Estimated by a model fitted to DFT

* Fm-3m Ag(111) on P63/mcm Hf5Si3(0001): estimated r²SCAN+rVV10 work of interfacial separation 2.78 J m⁻²
* Fe(110) on CaWO4(112) (scheelite structure): estimated r²SCAN+rVV10 (remark: this method failed a lab check: a work of adhesion's change between two substrates) work of separation (WoS) 1.09 J m⁻²
* Im-3m Fe(111) on Pmmm KAuO2(001): estimated r²SCAN+rVV10 (remark: this method failed a lab check: work of separation) work of interfacial separation 0.12 J m⁻²
* CoGe (110) (C2/m) covered by SrSn (001) (Cmcm): estimated r²SCAN+rVV10 work of interfacial separation 1.81 J m⁻²
* LaAlO<sub>3</sub> (01-12) (R-3c) covered by CuTe (001) (Pmmn): estimated r²SCAN+rVV10 (remark: this method failed a lab check: work of separation) work of interfacial separation 0.32 J m⁻²
* P6/mmm YSi2(10-10) on F-43m ScAuSn(100): estimated r²SCAN+rVV10 (remark: this method failed a lab check: work of separation) work of interfacial separation 1.9 J m⁻²
* ScS (100) (Fm-3m) covered by Y<sub>2</sub>C<sub>3</sub> (100) (I-43d): estimated r²SCAN+rVV10 work of interfacial separation 1.24 J m⁻²
* K<sub>3</sub>OI (100) (Pm-3m) covered by NdAlO<sub>3</sub> (01-12) (R-3c): estimated r²SCAN+rVV10 work of interfacial separation 1.84 J m⁻²